crystal & space group & case & functional & result \\
\hline
ZnCu2SiS2Se2 & C2 & - & ML-DFT-r2SCAN & E_ZPE 37.9 meV/atom \\
Ti-Ta-Sn compound Ti3TaSn2 & P-3m1 & - & ML-DFT-r2SCAN & cohesive energy per atom 5.09 eV atom⁻¹ \\
strontium lanthanum fluoride (SrLa3F11) & C2/m & calculated at 300 K & ML-DFT-r2SCAN & phonon frequency below which 50% of the heat is carried 48.4 cm⁻¹ \\
potassium lithium telluride (K3LiTe) & P-6m2 & - & ML-DFT-r2SCAN & vibrational Helmholtz energy A_vib at 200 K -21.0 meV/atom \\